Estimated by a model fitted to DFT

According to ML-predicted r2SCAN+rVV10, Nd (0001)/ZrCl$_{2}$ (0001) (remark: this method failed a lab check: work of separation) has an ideal work of separation of 0.79 J/m².

At the ML-predicted r2SCAN+rVV10 level, LuTaO$_{4}$ (010)/MgAl$_{2}$Se$_{4}$ (0001) shows an ideal work of separation of 0.28 J/m².

At the ML-predicted r2SCAN+rVV10 level, I4/mmm TiAl3(112) on I4/m Nb5Te4(110) shows an ideal work of separation of 1.54 J/m².

According to ML-predicted r2SCAN+rVV10, Cmce CoGe2(201) on P63/mmc Zr(0001) has an ideal work of separation of 4.14 J/m².